Approximate values from a learned model for real and hypothetical materials (not first-principles results).

Mg2Cu5 (space group C2/c, no. 15) was studied in ML-r²SCAN, where its energy of formation equals -0.02 eV/atom.